Estimates, from a fitted model

Columns: ML-estimated elastic constant C44 [GPa]; ML-estimated point of fusion [K]
F<sub>2</sub> = 1.7 78.0
CrAu2 = 59 1527
Hf<sub>2</sub>Er<sub>2</sub>O<sub>7</sub> = 90 2617
CuW2 (space group Fd-3m) = 120 2188
Al<sub>0.8</sub>Co<sub>6.31</sub>Te<sub>0.01</sub>W<sub>0.88</sub> = 160 1542
Cr<sub>0.61</sub>Mo<sub>0.39</sub> = 100 2328
In<sub>4</sub>MgTe<sub>7</sub> = 16 1019
Fe<sub>5</sub>GeB<sub>2</sub> = 120 1630
LiRbTeO<sub>4</sub> = 18 1106
GaK<sub>3</sub>Se<sub>3</sub> = 7.4 998
WYLiSe<sub>4</sub> = 18 1345
NaPH2Br4 = 5.2 387
Tl<sub>0.9</sub>Li<sub>0.1</sub>F = 11 624
Tm<sub>0.21</sub>V<sub>0.79</sub> = 28 1577
Ti1.83Mn1.17 = 60 1602
Ti<sub>0.03</sub>Mo<sub>0.97</sub> = 110 2740